Within ML-r2SCAN+rVV10, Fr2 Hg1 Po2 in C2/m is found to have a CBM effective mass of 0.28 m₀.

Within ML-r2SCAN+rVV10, C<sub>17</sub>H<sub>17</sub>N<sub>3</sub> in P-1 is found to have a CBM effective mass of 5.9 m₀.

Cl6 Li3 Y1 in P2<sub>1</sub>/c was studied in ML-r2SCAN, where its CBM effective mass equals 5.2 m₀.

Ca1 O6 Rh1 Sb1 in Cc was studied in ML-r2SCAN+U, where its CBM effective mass equals 13.8 m₀.